Machine-learning estimates, not calculations

Task: estimate the ML-estimated r2SCAN result for the +1 state of Y(i) in polar orthorhombic HfO2.
Answer: migration barrier 2.12 eV